Rough figures, taken from calculations and perturbed at random.

What does approximate HSE06 with spin–orbit coupling give for the valence-band offset (Si₀.₆₈₇₅Ge₀.₃₁₂₅ minus Si₀.₃₇₅Ge₀.₅Sn₀.₁₂₅) of the Ge₀.₃₁₂₅Si₀.₆₈₇₅/Si₀.₃₇₅Ge₀.₅Sn₀.₁₂₅ heterojunction (substrate: Si₀.₂₅Ge₀.₇₅(001))? about -0.18 eV.
The approximate HSE06 with spin–orbit coupling number for the valence-band offset (Al₀.₃₁₂₅Ga₀.₆₈₇₅P₀.₆₈₇₅Sb₀.₃₁₂₅ minus GaAs) of Al0.3125Ga0.6875P0.6875Sb0.3125/GaAs on GaAs(001) is about 0.11 eV.
With approximate dielectric-dependent hybrid with spin–orbit coupling, the valence-band offset (K₀.₅Na₀.₅NbO₃ minus K₀.₅Ag₀.₅Ta₀.₂₅Nb₀.₇₅O₃) for K0.5Na0.5NbO3/K0.5Ag0.5Ta0.25Nb0.75O3 on K0.5Ag0.5Ta0.25Nb0.75O3(001) is about -0.14 eV.
For reference, the approximate HSE06 with spin–orbit coupling valence-band offset (Al₀.₆₈₇₅Ga₀.₃₁₂₅P minus AlP) for Al0.6875Ga0.3125P/AlP on AlP(001) is 0.11 eV.
For the valence-band offset (InP minus AlP₀.₅Sb₀.₅) for the InP/AlSb₀.₅P₀.₅ heterojunction (substrate: InP(001)), the approximate HSE06 with spin–orbit coupling value is -0.5 eV.
